Surrogate-model predictions for real and hypothetical materials (not first-principles results)

| Formula | Functional | Remark | Result |
|---|---|---|---|
| film of cubic ScS(100) on cubic HgF2(111), fit 3 | ML-r2SCAN+rVV10 with HSE06 band edges | this method failed a lab check | electron barrier height -0.2 eV |
| InxAl1−xN (x = 0.25)/InxAl1−xN (x = 0.0625) heterojunction on AlN(0001) | ML-HSE06 + SOC | this method failed a lab check | valence band offset Ev(first layer) − Ev(second layer) 0.5 eV |